Machine-learning estimates, not calculations

formula	functional	ideal work of separation [J m⁻²]
YIr2(111) grown on MgAg(110)	surrogate r²SCAN+rVV10	2.9
LaMg3(100) grown on Pd4Se(001)	surrogate r²SCAN+rVV10	4.05
LaRu2(100) grown on Co2FeAl(100)	surrogate r²SCAN+rVV10	4.04
YCrO3(001) grown on WS2(0001)	surrogate r²SCAN+rVV10	0.45